# ML estimates for real and hypothetical materials (not first-principles results)

1. c-BN(110)/Zr3In interface: ML-r2SCAN with HSE06 band edges (remark: this method failed a lab check) p-type Schottky barrier height 2.65 eV
2. ZrCu4Mg (F-43m): ML-DFT (r2SCAN) C11 200 GPa
3. In3C (P63/m): ML-DFT (r2SCAN) Θ_D 209 K
4. Ir3AlP2 (Pmma): ML-DFT (r2SCAN) daylight transmission at 10 nm thickness 27.5 %
5. Cs2SiI6 (Fm-3m): ML-r2SCAN+rVV10 shifted to the HSE06 gap ν_d 10.2
6. K2CaPbCl6 (R3): ML-r2SCAN+rVV10 shifted to the HSE06 gap Δn (long-wavelength limit) 0.0141
7. CaAg7Zn5 (Imm2): ML-DFT (r2SCAN) real part of the dielectric function at 633 nm -21.0
8. Ti6H9Te9As3 (P-1): ML-r2SCAN+rVV10 shifted to the HSE06 gap absorption threshold for vertical transitions at α = 1 μm⁻¹ 0.99 eV